Rough figures, taken from calculations and perturbed at random

We ran approximate HSE06 on the N_O-V_O pair in polar orthorhombic HfO2 (remark: N_O–v_O(+5) may not be converged; a level of N_O–v_O may be missing) and found that its charge-conserving binding energy for N_O(+3) + v_O(+2) → N_O–v_O(+5) is -0.84 eV.